Estimates from a network trained on simulations for known or invented materials.

[ML-HSE06+SOC] GaAs0.5Sb0.5/Al0.9375Ga0.0625As0.625P0.375 interface, pseudomorphic on GaAs(001) (remark: this method failed a lab check): electron barrier from the first layer into the second = -0.26 eV